All values below are estimates from a machine-learned model of what the named method would give, not calculations or measurements. Some random noise has been added.

Our surrogate HSE estimate of the binding energy (positive if they attract) (between neutral defects) for the complex formed by substitutional lithium on the silicon site and a gold interstitial defect (Li_Si–Au_i) in zinc-blende Si0.5Ge0.5 (an ordered alloy) is about 3.3 eV.
With the surrogate HSE functional, the binding energy of the complex (positive = bound) for neutral pair from neutral constituents for a pair made of O on the Si site and vanadium on the Ge site in zinc blende Si$_{0.5}$Ge$_{0.5}$ (modeled as an ordered alloy) works out to 2.6 eV.
Next is a dopant-vacancy complex of composition As2MgV in diamond-cubic germanium (Fd-3m) (remark: all defects neutral), where surrogate HSE puts the total vacancy-dopant binding energy at about 5.3 eV.
System: Sc on Si's site next to interstitial Pt in zinc-blende SiGe (F-43m, an ordered alloy); functional: surrogate HSE; association energy for neutral pair from neutral constituents (energy released on pairing): about 2.3 eV.
Evaluating the cluster binding energy (isolated neutral vacancy and dopants minus the neutral cluster) for a cluster of two Al and two S substituted next to a vacancy in diamond cubic elemental silicon with surrogate HSE gives about 7.37 eV.
Our surrogate HSE estimate of the complex binding energy (isolated defects minus complex) for neutral pair from neutral constituents for cobalt on the germanium site adjacent to carbon in an interstitial position in zinc-blende Si₀.₅Ge₀.₅ (alloy with ordered site occupancy) is 1.84 eV.
According to surrogate HSE, the interstitial trapping energy for interstitial Sc bound to the vacancy-dopant cluster SbV in diamond cubic silicon (Fd-3m) (remark: all defects neutral) equals 3.50 eV.
This section concerns an interstitial Sc atom trapped by the In4V cluster in Si, whose interstitial trapping energy (energy before capture minus energy after, neutral charge states throughout) in surrogate HSE is about 1.1 eV.
Next is the Br-Zr pair (Br_Ge–Zr_Ge) in germanium (Ge), where surrogate HSE puts the E_bind (neutral pair from neutral constituents, energy released on pairing) at 2.4 eV.
Surrogate HSE puts the binding energy (positive if they attract) (between neutral defects) for a pair made of substitutional Na and substitutional Nb in diamond-cubic germanium (No. 227) at about 2.6 eV.
Result for an As–Ru defect pair (As_Ge–Ru_Ge) in diamond-cubic Ge, surrogate HSE level, E_bind (positive means attraction) for neutral pair from neutral constituents: about 1.1 eV.
Within the surrogate HSE approximation, the pair binding energy for neutral defects (> 0 is attractive) for the Au_Ge-Hᵢ associate in zincblende Si₀.₅Ge₀.₅ (F4̄3m, ordered alloy) takes the value about 1.4 eV.
Estimated pair binding energy for neutral pair from neutral constituents (energy cost of separating the pair) for a substitutional Fe dopant adjacent to interstitial vanadium in Ge (surrogate HSE): 2.6 eV.
For reference, the surrogate HSE trap binding energy (last interstitial only, all species neutral, positive if trapped) for interstitial F attached to a vacancy decorated with four Zn on adjacent substitutional sites in Si-I is 2.8 eV.
In the surrogate HSE description of Br on Ge's site next to Sc on Si's site in zinc-blende SiGe (F-43m, an ordered alloy), the binding energy of the complex (neutral pair from neutral constituents, positive means attraction) is 3.1 eV.
If you need the Eb (positive = bound) for neutral defects for a complex of a strontium substitutional on silicon and a zirconium substitutional on germanium in zincblende SiGe (an ordered alloy), surrogate HSE gives about 2.5 eV.
Our surrogate HSE estimate of the total cluster binding energy for a dopant-vacancy complex of composition SSb2V in Ge (remark: all defects neutral) is 5.40 eV.
In surrogate HSE, the complex binding energy (neutral pair from neutral constituents, energy released on pairing) associated with interstitial Cr next to interstitial W in diamond-cubic Ge (Fd-3m) is about 1.49 eV.
